These calculated values have been blurred a little, so none is exact

According to approximate HSE06, a complex of Ca at the Hf position and W at the Hf position in baddeleyite-type hafnia (remark: some electrons of W_Hf(-3) may be the host's own) has an E_bind (Fermi level at the conduction band minimum, positive if bound) of -0.36 eV.
At the approximate HSE06 level, a complex of O at the As position and Te at the As position in GaAs (gallium arsenide) (remark: the host may rearrange around O_As–Te_As(0)) shows an E_bind (neutral defects, positive if bound) of 1.7 eV.